ML-DFT (r2SCAN) gives Ga2 Pd5 Y1 (I4/mmm) a mean sound velocity v_m of 2.69 km/s.

ML-DFT (r2SCAN) predicts that As2 C1 N1 Tm4 Zr4 (R-3m) has a σ_abs/V for a small spherical nanoparticle in water at λ = 400–700 nm of 17.3 μm²/μm³.